Compound, Symmetry, Case, Method, Remark, Result
amorphous SiO₂–HfO₂ dielectric stack incorporating a layer of Zr–P–O with cation fractions of 75% Zr and 25% P, -, -, ML-DFT (r2SCAN), a learned potential made the glass; this method failed a lab check; the HfO2 is largely crystalline, Vt shift -0.179 V
pseudobrookite Ga₂O₅Ti, -, -, ML-DFT (r2SCAN), -, high-frequency dielectric constant ε∞ 4.43
F₁₂K₂RbRh₃, No. 166, -, ML-DFT (r2SCAN), -, effective mass of electrons 5.7 mₑ
Se₂SiSr₂Te₂, No. 11, fluorine-on-tellurium substitution (FTe), "an ML model of the study of a defect (r2SCAN, against HSE06's band edges)", further charges may be stable, mid-gap defect formation energy in the most favourable chemical-potential limit 1.62 eV
a-Al₂₁Si₁₁.₄Ti₄.₄O₆₃.₂, -, -, ML-r2SCAN with HSE06's shift, a learned potential made the glass; this method failed a lab check, estimated Tauc band gap 4.41 eV
Fm-3m NaBr(110) on F-43m SiC(100), -, -, ML-r2SCAN+rVV10 with HSE06 band edges, -, valence-band offset (film minus the substrate) -2.49 eV
Ag₅RbSe₃, No. 125, -, ML-r2SCAN+rVV10, -, orientation-averaged linear expansion coefficient α(300 K) 21.9 ppm/K
stack of two Mn₃Te₄ monolayers, -, -, ML-r2SCAN+rVV10, this method failed a lab check, work of separation W_sep 0.505 J/m^2
C₃Si₂Tb₄(1 0 2̄) slab, No. 10, -, ML-DFT (r2SCAN), -, surface formation energy 1.23 J/m^2
amorphous FeAlNbP alloy (atomic ratio Fe:Al:Nb:P = 69:7:6:18), -, -, ML-DFT (r2SCAN), a learned potential made the glass, energy of formation from the elements -0.15 eV/atom
ScSiTe₃(101̄1) slab, No. 148, -, ML-r2SCAN+rVV10, -, E_vac − E_VBM 5.46 eV
As₄Nd₂O₉, No. 2, -, ML-DFT (r2SCAN), without LO-TO splitting, ω_max(Γ) 851 cm^-1